- C6H8F2O4Pb2 [P2_1/c]: ML-r2SCAN+rVV10 modulus of elasticity in tension 37.4 GPa
- Sr4Cd3SnO9 [P2/c]: ML-r²SCAN Θ_D from the first moment of the phonon DOS 490 K
- Mg2Sc6Sn5PtRh5 [P-4]: ML-r²SCAN minimum plasma frequency 2.51 eV
- Ga7Te10 [R32]: ML-r2SCAN+rVV10 vibrational free energy F_vib at T = 200 K -11.6 meV per atom